Estimates, from a fitted model

Columns: ML-estimated total thermal conductivity [W m⁻¹ K⁻¹]; ML-estimated formation energy [eV/atom]; ML-estimated Debye temperature [kelvins]
MgSnPAs is 4.65, -0.40, 300
Mn0.47Cd0.53Te is 1.81, -0.50, 160
Ti₂CuO₅ is 3.76, -2.68, 540
OCoSb is 6.3, -0.91, 410
PdBiSO₂ is 2.76, -0.89, 240
Zr₀.₄₈Ti₀.₅₂CoSb is 11.9, -0.71, 400
Ag₅Bi₀.₀₈S₄Sb₀.₉₂ is 0.217, -0.17, 150
hexagonal Nd₂Cd (#194) is 8.6, -0.26, 180